{"formula": "hexagonal YMg14Al", "sg": "P6/mmm", "xc": "ML-r2SCAN meta-GGA", "imaginary part of the interband dielectric function at 5 eV": 1.12}
{"formula": "tetragonal Y2RuPd", "sg": "P4/mmm", "xc": "ML-r2SCAN meta-GGA", "imaginary part of the interband dielectric function at 5 eV": 8.5}
{"formula": "monoclinic Y6AsS5", "sg": "C2/m", "xc": "ML-r2SCAN meta-GGA", "imaginary part of the interband dielectric function at 5 eV": 4.29}
{"formula": "tetragonal SrSc3Al6In3Rh2", "sg": "P-4m2", "xc": "ML-r2SCAN meta-GGA", "imaginary part of the interband dielectric function at 5 eV": 8.36}
{"formula": "orthorhombic La3ScNi3", "sg": "Cmcm", "xc": "ML-r2SCAN meta-GGA", "imaginary part of the interband dielectric function at 5 eV": 5.48}
{"formula": "monoclinic Lu5O6", "sg": "C2/m", "xc": "ML-r2SCAN meta-GGA", "imaginary part of the interband dielectric function at 5 eV": 0.835}
{"formula": "tetragonal Ba2Au3", "sg": "P4/mbm", "xc": "ML-r2SCAN meta-GGA", "imaginary part of the interband dielectric function at 5 eV": 5.52}
{"formula": "rhombohedral Ta6Nb2Pd3AuC4", "sg": "R-3m", "xc": "ML-r2SCAN meta-GGA", "imaginary part of the interband dielectric function at 5 eV": 10.6}
{"formula": "Al4SiSe3", "sg": "Pm-3m", "xc": "ML-r2SCAN meta-GGA", "imaginary part of the interband dielectric function at 5 eV": 8.17}
{"formula": "Ca16HfCrPt4Rh12", "sg": "I4mm", "xc": "ML-r2SCAN meta-GGA", "imaginary part of the interband dielectric function at 5 eV": 5.71}
{"formula": "tetragonal W3NiPt4", "sg": "I4/mmm", "xc": "ML-r2SCAN meta-GGA", "imaginary part of the interband dielectric function at 5 eV": 10.6}
{"formula": "tetragonal Sc4Si7Ni2SnPd6", "sg": "P-4m2", "xc": "ML-r2SCAN meta-GGA", "imaginary part of the interband dielectric function at 5 eV": 8.11}
{"formula": "tetragonal Pd5Au", "sg": "P4/mmm", "xc": "ML-r2SCAN meta-GGA", "imaginary part of the interband dielectric function at 5 eV": 5.02}
{"formula": "LiY7Ga28Sb15S8", "sg": "I-42m", "xc": "ML-r2SCAN+rVV10", "imaginary part of the interband dielectric function at 5 eV": 9.6}
{"formula": "Ge2MoPd", "sg": "P4/mmm", "xc": "ML-r2SCAN meta-GGA", "imaginary part of the interband dielectric function at 5 eV": 11.8}
{"formula": "monoclinic Ca3Cu4Ga7", "sg": "C2/m", "xc": "ML-r2SCAN meta-GGA", "imaginary part of the interband dielectric function at 5 eV": 5.88}
{"formula": "tetragonal Y2RuZr2", "sg": "I4/mmm", "xc": "ML-r2SCAN meta-GGA", "imaginary part of the interband dielectric function at 5 eV": 7.96}
{"formula": "orthorhombic Sr3Ni2IrIn3", "sg": "Ibam", "xc": "ML-r2SCAN meta-GGA", "imaginary part of the interband dielectric function at 5 eV": 4.14}
{"formula": "tetragonal Cu2AgAu3", "sg": "P4/mmm", "xc": "ML-r2SCAN meta-GGA", "imaginary part of the interband dielectric function at 5 eV": 4.45}
{"formula": "orthorhombic TbZr5Mn5GaSi", "sg": "Pnma", "xc": "ML-r2SCAN meta-GGA", "imaginary part of the interband dielectric function at 5 eV": 8.43}
{"formula": "SnRh6La", "sg": "P4/mmm", "xc": "ML-r2SCAN meta-GGA", "imaginary part of the interband dielectric function at 5 eV": 8.35}
{"formula": "orthorhombic LaZn2Ti", "sg": "Amm2", "xc": "ML-r2SCAN meta-GGA", "imaginary part of the interband dielectric function at 5 eV": 6.95}
{"formula": "orthorhombic Ca4B8PdPtRh8", "sg": "Fmmm", "xc": "ML-r2SCAN meta-GGA", "imaginary part of the interband dielectric function at 5 eV": 6.84}
{"formula": "tetragonal InSnTe2", "sg": "I4/mcm", "xc": "ML-r2SCAN+rVV10", "imaginary part of the interband dielectric function at 5 eV": 6.03}
{"formula": "tetragonal HfPtNb2", "sg": "P4/mcc", "xc": "ML-r2SCAN meta-GGA", "imaginary part of the interband dielectric function at 5 eV": 12.0}
{"formula": "tetragonal Sr2La4Ga3Sn", "sg": "P4/mmm", "xc": "ML-r2SCAN meta-GGA", "imaginary part of the interband dielectric function at 5 eV": 6.08}
{"formula": "monoclinic Ca2Sc5Nb2Zn12", "sg": "Cm", "xc": "ML-r2SCAN meta-GGA", "imaginary part of the interband dielectric function at 5 eV": 7.26}
{"formula": "monoclinic La3Nb2As3PO7", "sg": "C2/m", "xc": "ML-r2SCAN meta-GGA", "imaginary part of the interband dielectric function at 5 eV": 5.33}
{"formula": "orthorhombic Sr5InPd6", "sg": "Immm", "xc": "ML-r2SCAN meta-GGA", "imaginary part of the interband dielectric function at 5 eV": 3.76}
{"formula": "hexagonal SnPd3S6", "sg": "P63/mcm", "xc": "ML-r2SCAN meta-GGA", "imaginary part of the interband dielectric function at 5 eV": 5.86}
{"formula": "hexagonal Ce2Ni12P7", "sg": "P-6", "xc": "ML-r2SCAN meta-GGA", "imaginary part of the interband dielectric function at 5 eV": 7.97}
{"formula": "cubic Ba4MgV3O12", "sg": "Im-3m", "xc": "ML-r2SCAN meta-GGA", "imaginary part of the interband dielectric function at 5 eV": 3.89}